Within ML-DFT (r2SCAN), CaSmAlO4 (calcium samarium aluminum oxide) (C2/m, monoclinic) is found to have a directionally averaged lattice thermal conductivity κl at 300 K for a monoisotopic composition (Peierls–Boltzmann equation, r2SCAN) of 4 W/m-K.
GaAl3P4 (gallium aluminum phosphide) (P-43m, cubic) (temperature: 300) was studied in ML-r²SCAN+rVV10, where its directionally averaged lattice thermal conductivity κl at 300 K for a monoisotopic composition (Peierls–Boltzmann equation, r2SCAN) equals 53 W/m-K.
Within ML-r²SCAN+rVV10, Cs9Na4In3P8 (R-3c) (temperature: 300) is found to have a directionally averaged lattice thermal conductivity κl at 300 K for a monoisotopic composition (Peierls–Boltzmann equation, r2SCAN) of 0.4 W/m-K.
Within ML-DFT (r2SCAN), RbNa7Co2O6 (Pcca) (temperature: 300) is found to have a directionally averaged lattice thermal conductivity κl at 300 K for a monoisotopic composition (Peierls–Boltzmann equation, r2SCAN) of 1.2 W/m-K.
Within ML-r²SCAN+rVV10, CuZn(OH)3Nb (P21/m) (at 300 K) is found to have a lattice thermal conductivity κ_pure of isotopically pure material of 5 W/m-K.
Within ML-DFT (r2SCAN), ZnGa2SiP4 (Cmm2, orthorhombic) (at a temperature of 300 K) is found to have a lattice thermal conductivity κ_pure of isotopically pure material of 44 W/m-K.
Hf2TiO6 (hafnium titanium oxide) (P4_2/mnm, tetragonal) was studied in ML-DFT (r2SCAN), where its directionally averaged lattice thermal conductivity κl at 300 K for a monoisotopic composition (Peierls–Boltzmann equation, r2SCAN) equals 7 W/m-K.
C10H9BrN4S (P-1, triclinic) was studied in ML-r²SCAN+rVV10, where its directionally averaged lattice thermal conductivity κl at 300 K for a monoisotopic composition (Peierls–Boltzmann equation, r2SCAN) equals 1.4 W/m-K.
KAu3AsSi2Te6 (P312, trigonal) (temperature: 300) was studied in ML-r²SCAN+rVV10, where its directionally averaged lattice thermal conductivity κl at 300 K for a monoisotopic composition (Peierls–Boltzmann equation, r2SCAN) equals 0.4 W/m-K.
Within ML-r²SCAN+U, BaZnO2 (barium zinc oxide) (P3_121, trigonal) (at a temperature of 300 K) is found to have a lattice thermal conductivity κ_pure of isotopically pure material of 2.9 W/m-K.
Mg2TeSe (Cm, monoclinic) (at a temperature of 300 K) was studied in ML-r²SCAN+rVV10, where its lattice thermal conductivity κ_pure of isotopically pure material equals 10 W/m-K.
Within ML-r²SCAN+rVV10, Rb2Be3Te4 (Ibam) is found to have a directionally averaged lattice thermal conductivity κl at 300 K for a monoisotopic composition (Peierls–Boltzmann equation, r2SCAN) of 1.5 W/m-K.
Na5SiAs3 (P2_1/c, monoclinic) was studied in ML-DFT (r2SCAN), where its directionally averaged lattice thermal conductivity κl at 300 K for a monoisotopic composition (Peierls–Boltzmann equation, r2SCAN) equals 0.8 W/m-K.
Sr24SnGe7O40 (Imm2, orthorhombic) (at a temperature of 300 K) was studied in ML-DFT (r2SCAN), where its lattice thermal conductivity κ_pure of isotopically pure material equals 1.2 W/m-K.
Within ML-DFT (r2SCAN), Ba3In2PdO9 (barium indium palladium oxide) (Cc, monoclinic) (at a temperature of 300 K) is found to have a lattice thermal conductivity κ_pure of isotopically pure material of 1.7 W/m-K.
Be2HgCd2S5 (beryllium mercury cadmium sulfide) (I-4m2, tetragonal) was studied in ML-DFT (r2SCAN), where its directionally averaged lattice thermal conductivity κl at 300 K for a monoisotopic composition (Peierls–Boltzmann equation, r2SCAN) equals 2.8 W/m-K.
Within ML-DFT (r2SCAN), Cs12Mg3Si11Bi13 (P2_1, monoclinic) (temperature: 300) is found to have a directionally averaged lattice thermal conductivity κl at 300 K for a monoisotopic composition (Peierls–Boltzmann equation, r2SCAN) of 0.24 W/m-K.
MnTiO4 (manganese titanium oxide) (Imma, orthorhombic) (at a temperature of 300 K) was studied in ML-r²SCAN+U, where its lattice thermal conductivity κ_pure of isotopically pure material equals 15 W/m-K.
Ga4Si4C7 (R-3m, rhombohedral) (temperature: 300) was studied in ML-DFT (r2SCAN), where its directionally averaged lattice thermal conductivity κl at 300 K for a monoisotopic composition (Peierls–Boltzmann equation, r2SCAN) equals 67 W/m-K.
Zn2HfO4 (Pnnm) (at 300 K) was studied in ML-DFT (r2SCAN), where its lattice thermal conductivity κ_pure of isotopically pure material equals 4 W/m-K.
TlCuZrS3 (Cmcm) (at 300 K) was studied in ML-DFT (r2SCAN), where its lattice thermal conductivity κ_pure of isotopically pure material equals 1.5 W/m-K.
Within ML-r²SCAN+rVV10, HfH2S (P-3m1) is found to have a directionally averaged lattice thermal conductivity κl at 300 K for a monoisotopic composition (Peierls–Boltzmann equation, r2SCAN) of 19 W/m-K.
Within ML-DFT (r2SCAN), LiMgAlMo3O12 (Pna2_1, orthorhombic) (temperature: 300) is found to have a directionally averaged lattice thermal conductivity κl at 300 K for a monoisotopic composition (Peierls–Boltzmann equation, r2SCAN) of 1.0 W/m-K.
Within ML-r²SCAN+rVV10, MgCd2ZnSb4 (Pc) (temperature: 300) is found to have a directionally averaged lattice thermal conductivity κl at 300 K for a monoisotopic composition (Peierls–Boltzmann equation, r2SCAN) of 1.0 W/m-K.